Machine-learning estimates, not calculations

formula, symmetry, system, method, remark, result
monoclinic hafnia, -, substitutional La impurity at the Hf site paired with a Cr interstitial, estimated HSE, -, "binding energy of the complex (La_Hf′ + Cr_i^{×} ⇌ (La_Hf-Cr_i)′, positive means attraction) 0.34 eV"
wurtzite gallium nitride, -, substitutional C impurity at the Ga site paired with a substitutional Y impurity at the Ga site, ML-HSE, -, "binding energy of the complex (C_Ga^{•} + Y_Ga^{×} + e⁻ ⇌ (C_Ga-Y_Ga)^{×}, positive means attraction) 0.75 eV"
4H-silicon carbide, P6_3mc, substitutional S impurity at the Si site paired with a substitutional Sn impurity at the C site, surrogate HSE, -, "binding energy of the complex (S_Si^{•} + Sn_C^{×} ⇌ (S_Si-Sn_C)^{•}, positive means attraction) 1.04 eV"
wurtzite AlN, P63mc, C on Al's site next to Hf on Al's site, ML-estimated HSE, shallow levels aren't counted, E_CBM - E(+2/+1) 2.38 eV
Ga2O3, C2/m, "Ta migration by the interstitial mechanism, β-phase, charge +2", ML-predicted HSE, -, migration barrier 1.58 eV
rutile SnO2, P42/mnm, Fe on Sn's site next to Ga on Sn's site, ML-HSE, -, "binding energy of the complex (EF at the VBM, positive means attraction) 0.1 eV"
2H-MoS2, P63/mmc, As on S's site next to Ti on Mo's site, estimated HSE, -, "binding energy of the complex (As_S′ + Ti_Mo′ ⇌ (As_S-Ti_Mo)′′, positive means attraction) -0.27 eV"
c-boron nitride, -, substitutional S impurity at the N site paired with a substitutional Zr impurity at the B site, ML-predicted HSE, -, "binding energy of the complex (S_N^{•} + Zr_B^{×} ⇌ (S_N-Zr_B)^{•}, positive means attraction) 0.18 eV"
zinc-blende GaAs, F-43m, S on As's site next to interstitial Li, ML-predicted HSE, -, "binding energy of the complex (S_As^{•} + Li_i^{•} + 2 e⁻ ⇌ (S_As-Li_i)^{×}, positive means attraction) -0.03 eV"
cubic diamond (carbon), -, Co interstitial paired with an O interstitial, ML-predicted HSE, shallow levels aren't counted, E(+1/−1) - E_VBM 2.93 eV
fluorite-type cobalt disilicide, Fm-3m, Va_Co-mediated Cd_Co diffusion, estimated r²SCAN, -, migration barrier 2.7 eV
B4 zinc oxide, -, substitutional Cu impurity at the Zn site paired with a substitutional Si impurity at the O site, ML-predicted HSE, -, "binding energy of the complex (EF at midgap, positive means attraction) 0.87 eV"
α-Al2O3, R-3c, K on Al's site next to P on O's site, ML-HSE, -, "binding energy of the complex (EF at midgap, positive means attraction) 0.55 eV"
CuAu-type As2GaIn, -, "substitutional Sr impurity at the Ga site paired with a substitutional Zn impurity at the In site, an ordered alloy", ML-predicted HSE, shallow levels aren't counted, E_CBM - E(−1/−2) 0.2 eV
2H-WSe2, P63/mmc, Mn on W's site next to interstitial Co, surrogate HSE, -, "binding energy of the complex (EF at the CBM, positive means attraction) 0.55 eV"
hexagonal La2O3, P-3m1, Te on O's site next to interstitial F, surrogate HSE, shallow levels aren't counted, E_CBM - E(+6/+5) 5.16 eV